Surrogate-model predictions

The Mn_Hf-Ti_Hf pair in HfO2 [Pca21] was studied in ML-predicted HSE06, where its binding energy (positive if they attract) (Mn_Hf(-3) + Ti_Hf(-2) → Mn_Hf–Ti_Hf(-5)) equals -0.72 eV.

Within ML-predicted HSE06, the nearest-neighbour pair of I occupying one O site and a single Ca atom replacing Al in sapphire (Al2O3) is found to have a charge-neutral pair binding energy of 7.71 eV.

Hf on the Si site beside a Cl atom occupying a C site in 4H-SiC [P63mc] was studied in ML-predicted HSE06, where its Fermi-level-dependent binding energy at mid-gap equals 0.64 eV.

B replacing a Zr atom paired with an extra, interstitial Li atom in HfZrO4 [Pc] (an ordered alloy) was studied in surrogate HSE06, where its binding energy (positive if they attract) (between neutral defects) equals 5.43 eV.

Au on Si's site next to C on Si's site in SiGe, ordered as zinc blende (the real alloy is random) was studied in surrogate HSE06, where its pair binding energy (Au_Si(-2) + C_Si(0) → Au_Si–C_Si(-2)) equals 0.18 eV.

The 1NN complex of Nb at a site normally held by Zn with La on the Zn sublattice in InGaZnO4 [P2/m] (an ordered alloy) was studied in estimated HSE06, where its binding energy (Fermi level at the conduction band's bottom) equals -0.14 eV.

Within ML-HSE06, F occupying one O site directly beside substitutional Ni on the Zn site in wurtzite ZnO is found to have a binding energy (positive if they attract) (Fermi level at the conduction band's bottom) of 0.08 eV.

Ba on Zr's site next to Sr on Zr's site in baddeleyite (ZrO2) was studied in ML-predicted HSE06, where its binding energy associated with Ba_Zr(0) + Sr_Zr(-2) → Ba_Zr–Sr_Zr(-2) equals 0.93 eV.

Within ML-predicted HSE06, an interstitial Cr atom paired with the Si monovacancy at nearest-neighbour distance in silicon is found to have a binding energy (positive if they attract) (v_Si(0) + Cr_i(+1) → v_Si–Cr_i(+1)) of 2 eV.

The Mg_B substitutional defect and substitutional Ca on the B site side by side in cubic BAs [F-43m] was studied in estimated HSE06, where its complex binding energy, Ca_B(+1) + Mg_B(-1) → Ca_B–Mg_B(0) equals 0.74 eV.

Within ML-estimated HSE06, substitutional As on the O sublattice next to a Mn_i interstitial in quartz-type GeO2 is found to have an energy lowering upon pairing, As_O(+2) + Mn_i(+2) → As_O–Mn_i(+4) of -0.88 eV.

Within ML-HSE06, a Co_i interstitial next to a Na_i interstitial in wurtzite GaN [P63mc] is found to have a binding energy with pair and constituents neutral of -0.16 eV.